Estimates for ideal, clean interfaces

When a R-3m Y$_2$C (0001)/P6$_3$/mmc Hf$_2$S (0001) stack is calculated with ML-r2SCAN+rVV10, the work per unit area to separate the interface into two free surfaces is 3.21 J m-2. When a Fm-3m Cu (110)/P-3m1 Er$_2$O$_2$Se (01-11) stack is calculated with ML-r2SCAN+rVV10 (remark: this method failed a lab check: work of separation), the work per unit area to separate the interface into two free surfaces is 1.27 J m-2. We ran ML-r2SCAN+rVV10 on the TaN-terminated Ta$_2$N (10−11) (ε-Fe2N structure)/Mg (0001) interface (remark: this method has passed no lab check, and failed one on pairs that react) and found that its reversible work per unit area to separate the interface into two free surfaces is 1.99 J m-2. We ran ML-r2SCAN+rVV10 on I4/mmm NbGa3(101) on Cmcm ScGe(001) and found that its work per unit area to separate the interface into two free surfaces is 2.2 J m-2. When Fm-3m Ag(110) on Fm-3m YSb(100) is calculated with ML-r2SCAN+rVV10, the work per unit area to separate the interface into two free surfaces is 1.27 J m-2. We ran ML-r2SCAN+rVV10 on Im-3m Fe(110) on Pm-3m TmTl(110) and found that its work per unit area to separate the interface into two free surfaces is 3.03 J m-2. When a Fd-3m YPt$_2$ (110)/I4/m Hf$_5$Te$_4$ (110) stack is calculated with ML-r2SCAN+rVV10, the work per unit area to separate the interface into two free surfaces is 1.87 J m-2. When a F-43m GaSb (110)/Fm-3m LiF (100) stack is calculated with ML-r2SCAN+rVV10, the work per unit area to separate the interface into two free surfaces is 0.19 J m-2. We ran ML-r2SCAN+rVV10 on Im-3m Na(110) on F-43m HoAuSn(110) (remark: this method failed a lab check: work of separation) and found that its work per unit area to separate the interface into two free surfaces is 1.2 J m-2. We ran ML-r2SCAN+rVV10 on a P-3m1 PtSe$_2$ (0001)/P3$_1$21 GaPO$_4$ (0001) stack (remark: this method failed a lab check: work of separation) and found that its work per unit area to separate the interface into two free surfaces is 0.32 J m-2. We ran ML-r2SCAN+rVV10 on a Pm-3m SmRh (110)/F-43m CuI (110) stack (remark: this method failed a lab check: work of separation) and found that its work per unit area to separate the interface into two free surfaces is 1.4 J m-2. We ran ML-r2SCAN+rVV10 on a Pm-3m HoRh (100)/Pm-3m NbO (100) stack and found that its work per unit area to separate the interface into two free surfaces is 4.17 J m-2. We ran ML-r2SCAN+rVV10 on the LaGaO$_3$ (010) (orthorhombic perovskite structure)/Zn (0001) interface (remark: this method failed a lab check: a work of adhesion's change between two substrates) and found that its reversible work per unit area to separate the interface into two free surfaces is 1.49 J m-2. When P42/mnm RuO2(101) on P4/mmm MnAl(001) is calculated with ML-r2SCAN+rVV10, the work per unit area to separate the interface into two free surfaces is 3.93 J m-2. When a Fm-3m Cu (100)/I4/mcm Mo$_5$Ge$_3$ (100) stack is calculated with ML-r2SCAN+rVV10, the work per unit area to separate the interface into two free surfaces is 2.56 J m-2. We ran ML-r2SCAN+rVV10 on an I4/m Nb$_5$Se$_4$ (110)/Fm-3m Co$_2$FeAl (111) stack and found that its work per unit area to separate the interface into two free surfaces is 2.25 J m-2. We ran ML-r2SCAN+rVV10 on a P2/c MgWO$_4$ (010)/Fm-3m Rb$_2$O (100) stack and found that its work per unit area to separate the interface into two free surfaces is 0.41 J m-2. When a P4$_2$/mnm RuO$_2$ (100)/F-43m ScPtSb (110) stack is calculated with ML-r2SCAN+rVV10 (remark: this method failed a lab check: work of separation), the work per unit area to separate the interface into two free surfaces is 2.59 J m-2. When a R-3c NdAlO$_3$ (0001)/P6$_3$/mmc LiO (0001) stack is calculated with ML-r2SCAN+rVV10, the work per unit area to separate the interface into two free surfaces is 1.37 J m-2. We ran ML-r2SCAN+rVV10 on P-3m1 Sb2Te(0001) on Fd-3m YNi2(111) and found that its work per unit area to separate the interface into two free surfaces is 2.58 J m-2. We ran ML-r2SCAN+rVV10 on an Immm Ti$_3$B$_4$ (001)/Cmcm CsCuO (110) stack (remark: this method failed a lab check: work of separation) and found that its work per unit area to separate the interface into two free surfaces is 0.3 J m-2. When a Fm-3m NiSi$_2$ (110)/Pm-3m RuAl (111) stack is calculated with ML-r2SCAN+rVV10, the work per unit area to separate the interface into two free surfaces is 4.56 J m-2. When a Fm-3m Rh (111)/Pm-3m SrTl (111) stack is calculated with ML-r2SCAN+rVV10, the work per unit area to separate the interface into two free surfaces is 2.81 J m-2. When a R-3m MgAl$_2$Se$_4$ (0001)/Fm-3m CaS (100) stack is calculated with ML-r2SCAN+rVV10, the work per unit area to separate the interface into two free surfaces is 0.25 J m-2.